Machine-learning estimates, not calculations

[ML-estimated HSE06] MgO (Fm-3m), complex of a Sn_Mg substitution and an extra, interstitial Mn atom (remark: shallow levels aren't counted): position of the +3/+2 level above the VBM = 3.49 eV
[ML-predicted HSE06] β-Ga2O3, C on Ga's site next to Mn on Ga's site (remark: shallow levels aren't counted): transition level above valence band (+1/0) = 2.34 eV
[ML-predicted HSE06] crystalline InGaZnO4, with Ga and Zn ordered in rows, La atom occupying an In site next to a S atom occupying an O site (remark: shallow levels aren't counted): transition level above valence band (+5/+4) = 0.01 eV
[estimated HSE06] m-HfO2, extra, interstitial copper atom paired with an extra, interstitial lithium atom (remark: shallow levels aren't counted): position of the +3/+2 level above the VBM = 2.11 eV
[ML-predicted HSE06] wurtzite GaN, interstitial N paired with the Ta-on-Ga substitution at nearest-neighbour distance (remark: shallow levels aren't counted): position of the +2/+1 level above the VBM = 1.16 eV
[estimated HSE06] β-Si3N4, C_N-Na_Si pair (remark: shallow levels aren't counted): ε(-2/-3) above the valence band maximum = 3.92 eV
[ML-estimated HSE06] h-BN (P63/mmc), Li on B's site next to Mo on B's site (remark: shallow levels aren't counted): +1/0 level relative to the VBM = 1.7 eV
[estimated HSE06] diamond (C), first-neighbour pair formed by Si substituting for C and substitutional Sn on the C site (remark: shallow levels aren't counted): position of the +2/+1 level above the VBM = 0.2 eV
[estimated HSE06] α-Al2O3 (R-3c), one Ga atom in place of a host Al atom directly beside the Ni interstitial (remark: shallow levels aren't counted): energy of the +2/+1 transition above the valence band top = 2.81 eV
[ML-predicted HSE06] hexagonal La2O3, Ca on La's site next to Y on La's site (remark: shallow levels aren't counted): thermodynamic 0/-1 level above the valence band = 0.72 eV
[ML-HSE06] wurtzite ZnO (P63mc), 1NN complex of C substituting for O with one C atom in place of a host Zn atom (remark: shallow levels aren't counted): ε(+2/+1) above the valence band maximum = 0.86 eV
[estimated HSE06] 3C-SiC (F-43m), nearest-neighbor pair of Cl at a C site and C in place of one Si atom (remark: shallow levels aren't counted): energy of the +3/+2 transition above the valence band top = 0.62 eV